Formula & Symmetry & Case & Functional & Result \\
\hline
cubic NaLaSn & F4̄3m, cubic & - & ML-r²SCAN+rVV10 & average LTC at 300 K excluding isotope scattering, from r2SCAN Boltzmann transport calculations 4.6 W/(m K) \\
rhombohedral MgZnTeS & R3m, rhombohedral & temperature: 300 & ML-r²SCAN+rVV10 & average LTC at 300 K excluding isotope scattering, from r2SCAN Boltzmann transport calculations 16.1 W/(m K) \\
tetragonal K₆SnBiSb₃W & P4/nmm, tetragonal & temperature: 300 K & ML-r²SCAN+rVV10 & κ_lat without phonon-isotope scattering 0.55 W/(m K) \\
monoclinic Ba₂Ag₂CuMgF₁₄ & C2/c, monoclinic & temperature: 300 K & ML-r²SCAN & κ_lat without phonon-isotope scattering 1.28 W/(m K) \\
Ba2GaNbO6 & R-3m & at 300 K & ML-r²SCAN & κ_lat without phonon-isotope scattering 3.4 W/(m K) \\
monoclinic ScInGa₁₅Sb₉Te₁₂ & Cm, monoclinic & temperature: 300 & ML-r²SCAN+rVV10 & average LTC at 300 K excluding isotope scattering, from r2SCAN Boltzmann transport calculations 4.3 W/(m K) \\
orthorhombic Cs₅BiH₂ & Cmmm, orthorhombic & - & ML-r²SCAN & average LTC at 300 K excluding isotope scattering, from r2SCAN Boltzmann transport calculations 0.41 W/(m K) \\
triclinic Mg₃MoN₄ & P1̄, triclinic & temperature: 300 K & ML-r²SCAN & κ_lat without phonon-isotope scattering 12.8 W/(m K) \\
monoclinic Ba₂PdPH & P2₁/m, monoclinic & temperature: 300 & ML-r²SCAN+rVV10 & average LTC at 300 K excluding isotope scattering, from r2SCAN Boltzmann transport calculations 1.93 W/(m K) \\
orthorhombic LiGa₂PS₂ & Pnnm, orthorhombic & - & ML-r²SCAN & average LTC at 300 K excluding isotope scattering, from r2SCAN Boltzmann transport calculations 17.6 W/(m K) \\
hexagonal Ba₂LiAgAs₂ & P6₃/mmc, hexagonal & temperature: 300 K & ML-r²SCAN+rVV10 & κ_lat without phonon-isotope scattering 2.32 W/(m K) \\
rhombohedral Ba₃₁YO₃₁N & R3m, rhombohedral & temperature: 300 & ML-r²SCAN & average LTC at 300 K excluding isotope scattering, from r2SCAN Boltzmann transport calculations 1.46 W/(m K) \\